Approximate values from a learned model for materials that may not exist (not simulated directly)

Calculations on Zr4CN [I41md] with ML-r2SCAN yield a figure of merit ρ0λ of 16.7 ×10⁻¹⁶ Ω m². Calculations on Al9 Ca8 Ga3 Ge3 Ni1 [P1] with ML-r2SCAN yield a figure of merit ρ0λ of 36.9 ×10⁻¹⁶ Ω m². Calculations on Sc17Co12Mo3Pt3 [Cm] with ML-r2SCAN yield a figure of merit ρ0λ of 29.5 ×10⁻¹⁶ Ω m². With ML-r2SCAN, we obtain for Ge1 Rh1 Ru2 Y1 [I4mm] a figure of merit ρ0λ of 17.4 ×10⁻¹⁶ Ω m². Calculations on In2BiSe [Cmcm] with ML-r²SCAN+rVV10 yield a figure of merit ρ0λ of 28.4 ×10⁻¹⁶ Ω m². Calculations on Fe3Rh4Ir [Pmma] with ML-r2SCAN yield a figure of merit ρ0λ of 15.3 ×10⁻¹⁶ Ω m². Calculations on SrHf2SbN [P4/mmm] with ML-r²SCAN+rVV10 yield a figure of merit ρ0λ of 24.6 ×10⁻¹⁶ Ω m². With ML-r2SCAN, we obtain for In1 La5 Rh6 [Immm] a figure of merit ρ0λ of 27.2 ×10⁻¹⁶ Ω m². Calculations on Al4 In2 Pt3 Rh3 [P4/mmm] with ML-r2SCAN yield a figure of merit ρ0λ of 13.5 ×10⁻¹⁶ Ω m². With ML-r2SCAN, we obtain for B6 Ba3 Bi2 Cr10 Mg1 [P4/mmm] a figure of merit ρ0λ of 43.1 ×10⁻¹⁶ Ω m². Calculations on Ca1 Nb4 Se4 Te4 [C2/m] with ML-r2SCAN yield a figure of merit ρ0λ of 60.0 ×10⁻¹⁶ Ω m². With ML-r2SCAN, we obtain for Al8 Cu4 Nd1 [I4/mmm] a figure of merit ρ0λ of 18.2 ×10⁻¹⁶ Ω m².